According to ML-G0W0 with spin-orbit coupling, YO2H2I (#11) has an estimated band gap of 4.72 eV.
At the ML-HSE06 level, ThCoCl6 (#15) shows an estimated band gap of 4.33 eV.
According to ML-HSE06, AlCs23Sb12Se36 (#8) has an estimated band gap of 2.22 eV.
According to ML-HSE06, Tl2CrO4 (Pnma) has an estimated band gap of 3.29 eV.
At the ML-G0W0 with spin-orbit coupling level, Sm(IO3)3·2H2O (#2) (remark: 4f levels left out) shows an estimated band gap of 6.07 eV.
According to ML-HSE06, Ba15CdOs4Ti12O48 (Cm) has an estimated band gap of 1.36 eV.
According to ML-HSE06, MgS4N2H14Br4 (#14) has an estimated band gap of 4.61 eV.
At the ML-G0W0 with spin-orbit coupling level, Ca2InNbO6 (P21/c) shows an estimated band gap of 5.71 eV.
According to ML-HSE06, C7H7ClCuNO2 (#14) has an estimated band gap of 2.33 eV.
At the ML-HSE06+D3 level, MgZn2As2 (#164) shows an estimated band gap of 0.77 eV.
At the ML-HSE06 level, WLi2GeO6 (#11) shows an estimated band gap of 4.18 eV.
At the ML-HSE06 level, PtOsTaYSb2 (#31) shows an estimated band gap of 1.26 eV.
According to ML-HSE06, AuCsPSeS2 (#12) has an estimated band gap of 2.39 eV.
According to ML-HSE06, AcHSe (#194) has an estimated band gap of 3.23 eV.
At the ML-HSE06 level, Pd2InF7 (P21/c) shows an estimated band gap of 3.29 eV.
According to ML-HSE06, Al2Sc2C3 (#166) has an estimated band gap of 0.48 eV.